| Crystal | Method | Remark | Elastic modulus [GPa] |
|---|---|---|---|
| a-Mn<sub>56</sub>O<sub>22</sub>H<sub>22</sub> (at.%, 2.404 g/cm3) | ML-r2SCAN+rVV10 | a learned potential made the glass | 129 |